Surrogate-model predictions

1. alpha-SnO (space group P4/nmm), interstitial Cr next to interstitial H: ML-HSE06 binding energy (isolated defects minus complex) for (Cr_i-H_i)^+ formed from Cr_i^0 + H_i^+ 0.54 eV
2. α-quartz SiO2 (space group P3221), F on O's site next to interstitial Li: surrogate HSE06 binding energy (isolated defects minus complex) for Fermi energy at the conduction band edge -0.03 eV
3. monoclinic HfO2 (space group P21/c), C on Hf's site next to Sn on Hf's site: ML-predicted HSE06 binding energy (isolated defects minus complex) for (C_Hf-Sn_Hf)^0 formed from C_Hf^0 + Sn_Hf^0 0.41 eV
4. hafnon (HfSiO4), iron interstitial paired with germanium on the hafnium site (Fe_i–Ge_Hf): estimated HSE06 binding energy (isolated defects minus complex) for Fermi energy at mid-gap 0.79 eV
5. tetragonal ZrSiO4 (space group I41/amd), antimony on the silicon site paired with carbon on the oxygen site (Sb_Si–C_O): ML-HSE06 binding energy (isolated defects minus complex) for neutral pair from neutral constituents 3.22 eV
6. zinc-blende ZnS, B on Zn's site next to interstitial Be: surrogate HSE06 binding energy (isolated defects minus complex) for (B_Zn-Be_i)^3+ formed from B_Zn^+ + Be_i^2+ -0.45 eV
7. α-Al2O3 (space group R-3c), Ti on Al's site next to interstitial Li: ML-HSE06 binding energy (isolated defects minus complex) for (Ti_Al-Li_i)^2+ formed from Ti_Al^+ + Li_i^+ -0.38 eV
8. zinc-blende SiGe (space group F-43m), B on Ge's site next to Pd on Si's site, an ordered alloy: ML-HSE06 binding energy (isolated defects minus complex) for (B_Ge-Pd_Si)^0 formed from B_Ge^- + Pd_Si^+ 0.39 eV